# Estimates from a network trained on simulations for real and hypothetical materials (not simulated directly)

ML-r²SCAN run on a-HfO0.918N0.721 (remark: a learned potential made the glass) finished: static relative permittivity = 24.6
an ML model of the study of adsorption in HSE06+D4 (starting from r2SCAN's structures) run on Nb2VN3 (P-3m1), (10-11) surface finished: HSE06-D4 E_ad of O = -1.83 eV
ML-r2SCAN with HSE06 band edges run on Ti3AlC2 on ZnSe(001) (remark: this method failed a lab check) finished: Schottky barrier height for electrons = 0.64 eV
ML-RPBE run on MgPt9Al4 (P63/mmc), (10-10) surface finished: OOH adsorption energy (RPBE) = 2.95 eV
ML-r²SCAN run on La8MgCo4 (C2/m) finished: K_0 = 31.8 GPa
ML-r²SCAN run on C16 Ta15 (Im-3m) finished: modulus of elasticity in shear = 233 GPa
ML-HSE06 run on Mg1 Na2 S4 Si1 (Fdd2) finished: predicted band gap = 4.44 eV
ML-r²SCAN run on Th2Bi3Sn3 (Pmmm), (112) surface finished: work function φ = 3.86 eV